Rough figures, taken from calculations and perturbed at random.

Note on S in a void of the film (site 1, with 1 Ti and 5 Si as neighbours) at a contact of amorphous Ti0.50Si0.50 on Si, wide sample 4: ΔΦBn with approximate HSE06+SOC is about 0.0 eV.
Next is a-Ti0.50Si0.50/Si (wide contact sample 1, dopant: P_Si, plane 3, site 1, NN: 4 Si), where approximate HSE06 (Ansatz, unrelaxed) puts the ΔΦBn at about -0.4 eV.
The approximate r²SCAN (VASP, relaxed, force limit: 0.01) number for the ΔΦBn of the antimony impurity occupying silicon site 2 in plane 3, surrounded by 4 Si, at an amorphous Ti0.62Si0.38 contact on silicon (sample 2) is -0.32 eV.
What does approximate r²SCAN (Ansatz, unrelaxed) give for the ΔΦBn of the sulfur impurity occupying silicon site 4 in plane 5, surrounded by 4 Si, at an amorphous Ti0.50Si0.50 contact on silicon (sample 1)? -0.39 eV.
System: Si-site Ga at the junction of amorphous Ti0.50(Si,Ge)0.50 with Si0.5Ge0.5 (sample no. 14, layer 4, site no. 1, local environment: 2 Ge, 2 Si); functional: approximate r²SCAN (VASP, unrelaxed, k points: 2); ΔΦBn: 0.85 eV.
The approximate r²SCAN (VASP, relaxed) data give the ΔΦBn for Se substituting for Si in the film (site 8, 6 Ti and 2 Si neighbors) of the amorphous Ti0.50Si0.50/Si contact (wide sample 1) as about -0.10 eV.
